To the reader: each result here is what a machine-learned model estimates the named functional would give, not a calculation or measurement. Some random noise has been added.

The relaxed adhesion energy (work per area to split the interface, minimized over which surface keeps the impurity) for a film of In(101) on Sr-ended SrMoO3(001) (cubic perovskite structure) with 6.4e14 atoms/cm² of H at the interface (remark: not checked against measurements), according to ML-r2SCAN, is 0.5 J/m2.
Note that the ML-r2SCAN interface segregation energy (lowest-energy interface site minus semiconductor bulk site) for a substitutional B atom located at the Si(111)/Lu boundary (remark: an idealized interface) is about -1.1 eV.
The value we adopt for the ML-HSE06 pair binding energy of a defect pair in SiGe with an interstitial Cu atom next to Sb on the Si sublattice (remark: all defects neutral) is 0.3 eV.
Entry for an adsorbed Nb atom adjacent to one Cl atom adsorbed on the sheet in monolayer MoTe2: ML-HSE06 binding energy (energy released when two neutral defects form a neutral pair) = about 1.23 eV.
System: Cr(110) bonded to N-ended ε-TaN-type TaN(11-21) with an amount of Si equivalent to 1/3 ML in between (remark: this method has passed no lab check, and failed one on pairs that react); functional: ML-r2SCAN+rVV10; relaxed adhesion energy (work per area to split the interface, minimized over which surface keeps the impurity): 2.4 J/m2.
The predicted defect-defect binding energy for one Sc atom in an interstitial position and Bi at a site normally held by O on neighbouring sites in LaAlO3 (remark: all defects neutral), using ML-HSE06, is 4.5 eV.
Q: What is the ML-HSE06 binding energy (neutral pair relative to its separate neutral parts, positive if bound) for one Fe atom in an interstitial position adjacent to the O monovacancy in litharge-type SnO? A: 0.3 eV.
As for interstitial Mn as a nearest neighbour of substitutional Mn on the Ge site in SiGe (F-43m), the pair binding energy (neutral charge states, negative if unbound) with ML-HSE06 comes out at 2.2 eV.
With the ML-HSE06 functional, the binding energy for Mn occupying one In site adjacent to a vacancy left by a missing In atom in InP (F-43m) (remark: all defects neutral) works out to 0.61 eV.
The ML-r2SCAN+rVV10 value of the relaxed work of separation (impurity left on the energetically preferred surface) for an overlayer of Sn(100) on TiSi2(010) (C49 structure) with 2.7 atoms of P per square nanometre at the buried interface (remark: this method has passed no lab check, and failed one on pairs that react) is 0.94 J/m².
Here the work of separation (relaxed separated slabs minus the joined interface, per unit area, with the impurity on its preferred side) for the interface between Pt(111) and O-ended delafossite-type PtCoO2(0001) containing B at a dose of 1.0e15 cm^-2 (remark: this method has passed no lab check, and failed one on pairs that react) is given by ML-r2SCAN+rVV10 as about 5.06 J/m².
In the ML-HSE06 description of a complex of substitutional Pd on the In site and C at an interstitial site at nearest-neighbour separation in zinc-blende InP, the binding energy (cost of moving the two defects far apart, all species neutral) is about 2.1 eV.
The ML-HSE06 number for the binding energy of the added interstitial of silicon containing a single Pt interstitial attached to a complex of one vacancy and four S on adjoining lattice sites (remark: all defects neutral) is 1.40 eV.
For one C atom in an interstitial position where Zr3Au (relaxed from COD 1510331) meets Si(110) (remark: an idealized interface), ML-r2SCAN gives the segregation energy (energy change on moving the dopant from inside the semiconductor to its most stable interface site) as about -2.9 eV.
ML-r2SCAN+rVV10 predicts the relaxed separation energy per unit area for the Au(001)/rhombohedral MoB2-type MoB2(10-14) interface after the addition of a sheet density of 1.3e15 H atoms per cm² (remark: this method has passed no lab check, and failed one on pairs that react) to be 0.9 J/m².
